# Output of a DFT surrogate for possibly hypothetical materials (not first-principles results)

compound; symmetry; case; functional; remark; result
monoclinic Ca8Sn2Te9; Cm, #8; Te hopping between interstitial positions, path: the easiest; ML-r²SCAN+rVV10 on a learned potential's paths; -; migration barrier 0.45 eV
CaF2(110) [Fm-3m] grown on SrIn2O4(001) [Pnma]; -; -; ML-r²SCAN+rVV10; this method failed a lab check; work of separation 0.95 J/m²
Pd7InGa2; I4/mmm; -; ML-r²SCAN; -; plasma frequency 4.74 eV
PbSi9O20; P2/m; -; ML-HSE06; -; predicted band gap 3.79 eV
monoclinic TlFeS2; C2/m, #12; Tl-on-S antisite defect (TlS); ML-DD-RSH-CAM; further charges may be stable; transition level above valence band (0/-1) 1.99 eV
a-Se-Te-Ge (34 at.% Te and 24 at.% Ge, balance Se); -; -; ML-r²SCAN+rVV10; a learned potential made the glass; Young's modulus 16.4 GPa
Mn6O11(OH); Cc; -; ML-r²SCAN; -; bulk modulus 181 GPa
orthorhombic Cu3SiO5; Cmmm, #65; -; ML-r²SCAN; -; static permittivity 8.6
amorphous Co20Fe36B37C7; -; -; ML-r²SCAN; a learned potential made the glass; formation energy 0.05 eV/atom
orthorhombic CdZnAs4; F222, #22; -; ML-r²SCAN+rVV10; without LO-TO splitting; top optical phonon 266 cm-1
amorphous Mn49Sr33Mg18 oxide; -; -; an ML model of a learned potential; -; density 3.98 g/cm³
trigonal KBr; P-3m1, #164; -; ML-r²SCAN; -; electronic permittivity by r2SCAN 2.48
monoclinic KCrF4; P21/c, #14; -; ML-HSE06; -; electronic permittivity 2.19
C6H2Br2ClF; P21/c; -; ML-r²SCAN+rVV10; -; predicted band gap 3.49 eV
tetragonal ZrZnOsGe(100) surface; I-4m2, #119; -; ML-r²SCAN; -; work function 4.09 eV
TiCuBi16Te5; P-6; -; ML-r²SCAN+rVV10; -; bulk modulus 33.8 GPa